Task: estimate the ML-r²SCAN+rVV10 result for an IrO2 (100) (P42/mnm)/Ba2BiSbO6 (10-14) (R-3) junction (remark: this method failed a lab check).
Answer: separation work 2.15 J m⁻²

Task: estimate the ML-r2SCAN result for chlorine in molybdenum at 550 K.
Answer: GB segregation free energy -2.26 eV

Task: estimate the ML model of a dielectric-dependent hybrid with spin–orbit coupling result for PbZr0.75Sn0.25O3/K0.5Na0.5TaO3 on Ba0.5Ca0.5HfO3(001) (remark: this method failed a lab check).
Answer: conduction band offset E_c(K0.5Na0.5TaO3) − E_c(PbZr0.75Sn0.25O3) -0.32 eV

Task: estimate the ML-r²SCAN+rVV10 with HSE06 band edges result for Cu (110) (Fm-3m) on Mg2Si (111) (Fm-3m) (remark: this method failed a lab check).
Answer: Schottky barrier to the conduction band -0.01 eV

Task: estimate the ML-r2SCAN result for the (011) surface of SiS [Pnma].
Answer: surface energy per unit area 0.11 J m⁻²

Q: What does ML-r²SCAN with HSE06 band edges give for a N-on-O substitution in TiSi3O8 [#154] (remark: further charges may be stable)?
A: The transition level ε(1−/0) measured from the VBM is 3.14 eV.

Task: estimate the ML-r2SCAN result for Co5CuSi5Au [P-3].
Answer: estimated band gap E_g 0.00 eV

Q: What does ML-r²SCAN+rVV10 with HSE06 band edges give for Al3Sc (111) on brookite-structured TiO2 (110)?
A: The Schottky barrier to the conduction band is 0.25 eV.